A fitted model's guesses for possibly hypothetical materials (not calculations):

Formula  Method  Free energy of segregation to grain boundaries [eV]
K solute in hcp Co at 400 K  ML-DFT (r2SCAN)  -1.77
Ni host with O solute at T = 750 K  ML-DFT (r2SCAN)  -1.29